Predictions of a model fitted to DFT for known or invented materials (not calculations).

[an ML model of a learned potential] a-Ge0.09Si0.11S0.8: mass per unit volume = 1.9 g/cc
[ML-DFT-r2SCAN] GePb2Te3 in Immm: compression modulus = 44 GPa
[ML-DFT-r2SCAN] ScNi/c-BN(110) contact: interface energy = 2.5 J/m2
[ML-DFT-HSE06] C6H14Cl2N2O2Re in P-1: predicted bandgap = 3.6 eV
[ML-r2SCAN with HSE06 band edges] PtAl2 on GaP(001) (remark: this method failed a lab check): φBn = 1.3 eV
[ML-DFT-PBEsol] SmCu2Ge2(100) in I4/mmm: workfunction = 4.2 eV
[ML-DFT-r2SCAN] VB2/AlSb(001) contact: interface energy = 1.6 J/m2
[ML-DFT-r2SCAN] Mo3Si/AlN(000-1) contact: interface energy = 2.6 J/m2
[ML-r2SCAN+rVV10 with HSE06 band edges] orthorhombic ZnSb(100) with a tetragonal CuAl2(101) overlayer (remark: this method failed a lab check): φBn = 0.6 eV
[an ML model of the study of a defect (r2SCAN, against HSE06's band edges)] BaGeO3 in R3m, O interstitial (remark: further charges may be stable): defect formation energy for a midgap Fermi level, minimized over the allowed atomic chemical potentials = 3.3 eV
[ML-r2SCAN+rVV10 with HSE06 band edges] orthorhombic Ca2SnO4(010) grown on rhombohedral RbLuSe2(10-14): band offset VBM(film) − VBM(substrate) = -2.4 eV
[an ML model of the study of a defect (r2SCAN, against HSE06's band edges, with one trapped carrier's self-interaction removed)] Sr2TiO4 in I4/mmm, Sb on the Ti site (remark: further charges may be stable): defect formation energy for a midgap Fermi level, minimized over the allowed atomic chemical potentials = -1.2 eV
[ML-DFT-r2SCAN] KLiS in P6_3/mmc: directionally averaged lattice thermal conductivity κl at room temperature for a monoisotopic composition (Peierls–Boltzmann equation, r2SCAN) = 4 W/(m·K)
[ML-DFT-r2SCAN] ZrCu5 on AlGaAs2(001): interface energy = 0.6 J/m2
[ML-DFT-r2SCAN] Al2CO in Pna2_1: conduction-band effective mass = 0.3 m_0
[ML-GW (G₀W₀@r2SCAN)] ScHSe in P-6m2: predicted bandgap = 1.8 eV